Surrogate-model predictions for possibly hypothetical materials.

When Pd4PtSc (space group #65) is calculated with ML-r²SCAN, the states at Fermi level is 0.69 per eV per atom.
When GaPb2Pt (space group #123) is calculated with ML-r²SCAN, the states at Fermi level is 0.366 per eV per atom.